At the ML-DFT (r2SCAN) level, Y2H2Se in P63/mmc shows a predicted band gap of 0.00 eV.
According to ML-r²SCAN+rVV10, SrCaHfZrO6 in #25 has a predicted band gap of 4.47 eV.